At the ML-DFT (r2SCAN) level, the (010) facet of Y2MgIrO6 in #14 (from the bulk band edges) shows an IP of 4.83 eV.

At the ML-r2SCAN+rVV10 level, KNa4Br5 in #12 shows an electron band mass of 0.35 m0.

According to ML-DFT (r2SCAN), the ZrO2/crystalline Mo3Ru interface (remark: a learned potential made the glass) has an unrelaxed interfacial separation energy per unit area of 2.86 J/m2.

According to ML-DFT (r2SCAN), Pd3Ru3O10 in #141 has a ΔH_f of -0.84 eV atom⁻¹.

According to ML-DFT (r2SCAN), Li4Ca3HoGe2C6 in #156 has a ΔH_f of -0.32 eV atom⁻¹.

At the ML-DFT (r2SCAN) level, NaCH2ON5·2H2O in #15 shows a predicted bandgap energy of 3.88 eV.

At the ML-r2SCAN+U level, CaCrBO4 in Pnma shows a shear modulus of elasticity of 88 GPa.

At the ML-r2SCAN+rVV10 level, amorphous Zr29Ge26Ti24Bi21 oxide (remark: a learned potential made the glass) shows a density of 5.53 g cm⁻³.

At the ML-r2SCAN+rVV10 level, the NdZn(110) [Pm-3m]/BiCuS2(001) [Pnma] interface (remark: this method failed a lab check) shows an interfacial work of separation of 2.33 J/m2.

At the ML-DFT (r2SCAN) level, the ZrIr3/GaSb(110) interface shows a γ_int of 0.66 J/m2.

At the ML-DFT (r2SCAN) level, the (120) facet of Ta6TiRe5H3Rh in #65 shows a vacuum work function of 4.44 eV.

According to ML-DFT (r2SCAN), Na4B3Ge3O12Br in #14 (remark: without LO-TO splitting) has a highest phonon wavenumber at q = 0 (without LO–TO splitting) of 1217 cm⁻¹.

At the ML-DFT (r2SCAN) level, Ba3LaB24 in P4/mmm shows an intrinsic resistivity at 300 K of 14.0 micro-ohm cm.

According to ML-r2SCAN+rVV10, Be14H22Br4N4 in #2 has a ΔH_f of -0.43 eV atom⁻¹.

At the ML-r2SCAN+rVV10 level, CaCd11Zn4Se16 in #2 shows a shear modulus of elasticity of 15.5 GPa.

At the ML-r2SCAN+rVV10 level, Sn(OH)2 (2L) (remark: this method failed a lab check) shows a work of adhesion of 0.504 J/m2.

According to ML-DFT (r2SCAN), AuPt on amorphous Al2O3 with 4.5 O/nm² between them (remark: a learned potential made the glass; this method failed a lab check) has an effective work function of 6.38 eV.

According to ML-r2SCAN+rVV10, the (100) facet of Rb2O5 in #19 (from the bulk band edges) has an IP of 4.45 eV.

According to ML-DFT (r2SCAN), K3Tl(VO4)2 in #12 has a valence-band hole effective mass of 3.6 m0.

At the ML-r2SCAN+D3 level, amorphous Ga0.09As0.5S0.41 (remark: a learned potential made the glass) shows a ΔE_form of -0.12 eV atom⁻¹.

At the ML-DFT (r2SCAN) level, the Ni/AlGaN2(000-1) interface shows a γ_int of 2.13 J/m2.

According to ML-r2SCAN with HSE06's shift, amorphous Si0.8Al0.14Ge0.06O1.93 (remark: a learned potential made the glass; this method failed a lab check) has a predicted E_g (Tauc) of 6.26 eV.

At the ML-vdW-DF-cx level, Sr2Zn2Al in #71 shows a ΔH_f of -0.23 eV atom⁻¹.

According to ML-r2SCAN with HSE06 band edges, the Ti2Ga/In2AsP(110) interface (remark: this method failed a lab check) has a Schottky barrier height for electrons of -0.15 eV.

At the ML-r2SCAN+rVV10 with HSE06 band edges level, the K(100) [Im-3m]/GaSb(100) [F-43m] contact (remark: this method failed a lab check) shows a Schottky barrier height for electrons of 0.36 eV.

At the ML-DFT (r2SCAN) level, the (010) facet of Mg2Cu3Au in #65 shows a vacuum work function of 4.11 eV.

According to ML-DFT (r2SCAN), Ti5PdS4 in C2 has a predicted bandgap energy of 0.00 eV.

At the ML-DFT (r2SCAN) level, La2PdIn in #225 shows a ΔH_f of -0.65 eV atom⁻¹.

According to ML-r2SCAN with HSE06 band edges, a substitutional Ge impurity at the Ga site in gallium(III) arsenide (GaAs) in #216 (remark: further charges may be stable) has a donor level (+/0) above E_v of 1.34 eV.

According to ML-DFT (r2SCAN), amorphous SiO2/HfO2 with an oxide layer of 75% Y and 25% Nd (remark: a learned potential made the glass; this method failed a lab check; the HfO2 is largely crystalline) has a threshold voltage shift of -0.447 V.

At the ML-r2SCAN with HSE06 band edges level, a substitutional Sc impurity at the O site in hafnium titanate (HfTiO4) in #2 (Δμ at the growth limit of lowest defect ΔH_f) (remark: further charges may be stable) shows a midgap formation energy of 1.35 eV.

According to ML-r2SCAN+rVV10, the Cd(0001)/K-ended KMgF3(001) interface (remark: this method failed a lab check) has an interfacial work of separation of 0.27 J/m2.